Estimated by a model fitted to DFT

At the surrogate HSE06 level, a nearest-neighbor pair of Nb at a Hf site and As replacing an O atom in monoclinic HfO2 (space group P21/c) shows a binding energy (Fermi level at mid-gap) of 0.94 eV.
According to surrogate HSE06, Zn on Al's site next to interstitial N in rhombohedral perovskite LaAlO3 has a binding energy of the neutral pair of 2.1 eV.
According to ML-predicted HSE06, a Be interstitial paired with a Fe atom at an interstitial site in wurtzite GaN has a binding energy (positive if they attract) (Be_i(+2) + Fe_i(0) → Be_i–Fe_i(+2)) of 0.41 eV.
According to ML-predicted HSE06, a nearest-neighbor pair of a N_C substitution and Ga in place of one C atom in cubic diamond (C) has a complex binding energy for total charge -2 of 1.02 eV.
According to surrogate HSE06, B replacing a Si atom paired with interstitial Cu in 3C-SiC has a defect-pair binding energy for B_Si(-1) + Cu_i(+1) → B_Si–Cu_i(0) of 1.52 eV.
At the surrogate HSE06 level, one Ga atom in an interstitial position immediately neighbouring substitutional La on the Ga site in β-Ga2O3 shows a fixed-charge binding energy for La_Ga(0) + Ga_i(+3) → La_Ga–Ga_i(+3) of 0.37 eV.
At the surrogate HSE06 level, the Y_Zr-K_i complex in monoclinic ZrO2 (space group P21/c) shows a pair binding energy at total charge +1 of 0.2 eV.
At the estimated HSE06 level, Be occupying one Al site adjacent to Cl occupying one O site in α-Al2O3 (remark: shallow levels aren't counted) shows a E(+2/+1) − E_VBM of 0.79 eV.
According to estimated HSE06, a complex of carbon in place of one scandium atom and a lithium atom at an interstitial site in bixbyite Sc2O3 has an energy released by the reaction C_Sc(-3) + Li_i(-1) → C_Sc–Li_i(-4) of 3.22 eV.
At the ML-predicted HSE06 level, Cd on Hf's site next to S on O's site in HfSiO4 (space group I41/amd) shows a fixed-charge binding energy (q = -2) of 0.66 eV.
At the ML-HSE06 level, O on P's site next to a vacancy of P in ZB InP shows a binding energy (positive if they attract) (O_P(+1) + v_P(+1) → O_P–v_P(+2)) of 0.16 eV.
According to ML-predicted HSE06, a Mg_Zn substitution beside chlorine substituting for selenium in zinc-blende ZnSe has a complex binding energy with E_F at the conduction band's bottom of 0.25 eV.
According to ML-estimated HSE06, boron at a silicon site next to lithium at a silicon site in low quartz (SiO2) has a binding energy at E_F = the valence band's top of 1.66 eV.
According to estimated r2SCAN, nitrogen migration by the interstitial mechanism in SnO (space group P4/nmm) (tetragonal, charge -3) has a migration barrier of 1.29 eV.
According to surrogate HSE06, one O atom in an interstitial position adjacent to interstitial K in diamond cubic Si (space group Fd-3m) has a complex binding energy with E_F at mid-gap of 0.38 eV.
At the estimated HSE06 level, a complex of the C_N substitutional defect and the Mo-on-Si substitution at nearest-neighbour separation in Si2N2O (space group Cmc21) shows a binding energy (attraction positive) for C_N(0) + Mo_Si(+1) → C_N–Mo_Si(+1) of 1.57 eV.